Compound & Symmetry & System & Theory & Remark & Result \\
\hline
amorphous Sb23Ag16Ge10Te51 & - & - & ML-r2SCAN+rVV10 & a learned potential made the glass & density 6.3 g/cm³ \\
InGeSe(0001) & R-3m & - & ML-r2SCAN+D4 & - & ionization potential 5.6 eV \\
Pd(111) on top of Ti-terminated Ti3SiC2(0001) & - & - & ML-r2SCAN+rVV10 & this method failed a lab check & work of separation 5.6 J/m² \\
Ir(001) on top of corundum-type Ga2O3(0001) & - & - & ML-r2SCAN+rVV10 with HSE06 band edges & - & electron barrier 1.9 eV \\
Ba3GeTeO4 & I4/mcm & neutral Te vacancy, Te-rich & ML-DFT-r2SCAN & - & formation energy 3.1 eV \\
Sb3ScO6 & R-3 & - & ML-HSEsol & - & predicted band gap 3.4 eV \\
Sr9In3N2 & P-3m1 & - & ML-DFT-r2SCAN & - & predicted band gap 0.0 eV \\
yttrium scandium telluride (YSc3Te6) & P2_1/m & H_{i} center & an ML model of the study of a defect (r2SCAN, against HSE06's band edges) & further charges may be stable & defect's formation energy in mid-gap, under the growth that favours it 1.6 eV \\
terbium rhodium germanide (TbRh2Ge2) & P4/nmm & (001)-oriented surface & ML-DFT-r2SCAN & - & work function 3.3 eV \\
Sr3SnS4 & R-3m & - & ML-DFT-r2SCAN & - & predicted band gap 2.1 eV \\
WO(V2O7) & C2/m & Vac_{O}^× center, in the oxygen-rich limit & ML-r2SCAN+rVV10 & - & formation energy 2.1 eV \\
cesium rubidium tantalum fluoride (CsRb2Ta3F18) & C2/m & - & ML-r2SCAN and PBEsol+U & - & static dielectric constant 6.2 \\
Cr7CoMo7S2O43 & C2/c & Mo–Cr antisite pair, charge: 0 & ML-r2SCAN+U+rVV10 & - & energy to exchange two nearby atoms 1.1 eV \\
La2Ni4Al3 & Cmce & (131) surface & ML-DFT-r2SCAN & - & work function 3.4 eV \\
zinc tin phosphide (Zn3Sn3P4) & P-4m2 & - & ML-DFT-r2SCAN & - & formation energy -0.1 eV per atom \\
Hf-Fe-Cd compound HfFe4Cd & F-43m & - & ML-DFT-r2SCAN & - & predicted band gap 0.0 eV \\